Estimates for ideal, clean interfaces

ML-r²SCAN+rVV10 gives Zr(0001) on Ta2Si(101) (remark: this method has passed no lab check, and failed one on pairs that react) an interface separation energy of 4.09 J/m2.
ML-r²SCAN+rVV10 predicts that TiN(001) on HfC(110) (remark: this method has passed no lab check, and failed one on pairs that react) has an interface separation energy of 2.88 J/m2.
ML-r²SCAN+rVV10 gives P6_3/mmc Be(0001) with a P4/mbm Hf3Ge2(111) overlayer a work of separation per unit area of 3.04 J/m2.
ML-r²SCAN+rVV10 gives P-3m1 CaMg2As2(10-11) with an I4_1/amd Sn(100) overlayer (remark: this method failed a lab check: work of separation) a work of separation per unit area of 0.62 J/m2.
ML-r²SCAN+rVV10 predicts that Mo(110) on IrO2(100) (remark: this method has passed no lab check, and failed one on pairs that react) has an interface separation energy of 4.62 J/m2.
ML-r²SCAN+rVV10 predicts that I4/mcm W2B(101) with a P6_3/mmc Be(0001) overlayer has a work of separation per unit area of 4.56 J/m2.
ML-r²SCAN+rVV10 predicts that P6_3/mmc Ho(0001) with a Pbcn Mo2C(010) overlayer has a work of separation per unit area of 4.01 J/m2.
ML-r²SCAN+rVV10 gives P-3m1 Ag2BaS2(0001) with a P6_3/mmc Cd(0001) overlayer (remark: this method failed a lab check: work of separation) a work of separation per unit area of 0.93 J/m2.